Compound  Space group  System  Functional  Remark  Result
rhombohedral calcium manganese titanium oxide CaMnTi2O6  R3, rhombohedral  -  ML-r2SCAN+U and HSE06  -  electronic permittivity 4.67
melt-quenched amorphous Se0.62As0.34Si0.04  -  -  ML-r2SCAN+D3  a learned potential made the glass  estimated gap without tail states 1.76 eV
Sr2YbO3  P-3m1  -  ML-r²SCAN  -  bulk modulus 105 GPa
monoclinic La8NiAg2 intermetallic  C2/m, monoclinic  -  ML-r²SCAN  -  estimated band gap 0.00 eV
trigonal cesium indium molybdenum oxide CsInMo2O8  P-3m1, trigonal  interstitial O  ML-DD-RSH-CAM  further charges may be stable  transition level above valence band (0/-1) 5.44 eV
monolayer arsenene on Au(111)  -  -  ML-r2SCAN+rVV10  -  unrelaxed work of separation 0.85 J/m²
Cu (001)/ThO2 (110)  -  -  ML-r2SCAN+rVV10  this method failed a lab check  work of separation 1.06 J/m²
melt-quenched amorphous Ge0.34P0.27Zr0.25Si0.14O2.13  -  -  ML-r2SCAN+rVV10  a learned potential made the glass  Young's modulus 63 GPa
a-Hf0.9Si0.1O2 on 3C-SiC  -  -  ML-r2SCAN with hybrid band edges  a learned potential made the glass; this method failed a lab check  electron barrier 2.51 eV
monoclinic yttrium hafnium nitride YHf3N5  Cm, monoclinic  interstitial Hf  ML-r2SCAN with HSE06 band edges  further charges may be stable  transition level above valence band (+1/0) 2.06 eV
PtTe homobilayer  -  -  ML-r2SCAN+rVV10  this method failed a lab check  work of separation 0.712 J/m²
monoclinic zinc vanadium oxide ZnV3O8  P21/m, monoclinic  -  ML-r2SCAN+U, with HSE06's ε∞  -  static dielectric constant 17.6